Estimated by a model fitted to DFT

estimated HSE06 run on 4H-SiC, 1NN complex of Sn substituting for C with Ti occupying one Si site (remark: shallow levels aren't counted) finished: transition level below conduction band (0/-1) = 0.15 eV
ML-HSE06 run on α-Al2O3, H_i-Ni_i pair (remark: shallow levels aren't counted) finished: ε(+1/-1) measured down from the conduction band edge = 2.51 eV
estimated HSE06 run on bixbyite In2O3, Mg on the In sublattice paired with interstitial O at nearest-neighbour distance (remark: shallow levels aren't counted) finished: E_C − ε(+2/+1) = 2.37 eV
estimated HSE06 run on sinoite (Si2N2O), O_Si-V_Si complex (remark: shallow levels aren't counted) finished: ε(-4/-5) measured down from the conduction band edge = 0.52 eV
ML-HSE06 run on diamond cubic Si (space group Fd-3m), nearest-neighbour configuration of the Na_Si substitutional defect and Sn on the Si sublattice (remark: shallow levels aren't counted) finished: 0/-1 transition level relative to the CBM (downward) = 0.54 eV
ML-estimated HSE06 run on rutile TiO2, Fe_Ti-La_Ti complex (remark: shallow levels aren't counted) finished: distance of the -1/-2 level below the conduction band = 2.29 eV
ML-predicted HSE06 run on monoclinic HfO2, Hf vacancy paired with substitutional Al on the Hf site at nearest-neighbour distance (remark: shallow levels aren't counted) finished: distance of the -3/-5 level below the conduction band = 3.23 eV
ML-predicted HSE06 run on h-BN (space group P63/mmc), interstitial K next to interstitial O (remark: shallow levels aren't counted) finished: transition level below conduction band (+1/-1) = 3.36 eV
ML-predicted HSE06 run on bixbyite Y2O3, interstitial C atom next to one C atom in place of a host O atom (remark: shallow levels aren't counted) finished: +8/+6 level below the conduction band minimum = 4.9 eV
ML-estimated HSE06 run on rutile SnO2 (space group P42/mnm), Lu_Sn-Si_O pair (remark: shallow levels aren't counted) finished: charge transition level (+5/+3) below the conduction band minimum = 1.11 eV
estimated HSE06 run on alpha-quartz SiO2, Hf_Si-Li_Si pair (remark: shallow levels aren't counted) finished: energy of the -2/-3 transition below the conduction band bottom = 3.27 eV
surrogate HSE06 run on hafnon (HfSiO4), Ge_Si-Si_Hf complex (remark: shallow levels aren't counted) finished: transition level below conduction band (+1/0) = 6.64 eV
estimated HSE06 run on wurtzite AlN, Mn substituting for Al beside Ca on the Al site (remark: shallow levels aren't counted) finished: -1/-2 thermodynamic level below the CBM = 2.49 eV
ML-estimated HSE06 run on baddeleyite (ZrO2), B at a site normally held by Zr and one Nb atom in place of a host Zr atom on neighbouring sites (remark: shallow levels aren't counted) finished: transition level below conduction band (+3/+2) = 4.91 eV
ML-estimated HSE06 run on zinc-blende cadmium(II) telluride (space group F-43m), pair made of vanadium in an interstitial position and Br incorporated on the Te sublattice (remark: shallow levels aren't counted) finished: charge-state transition level (+2/+1) under the CBM = 0.42 eV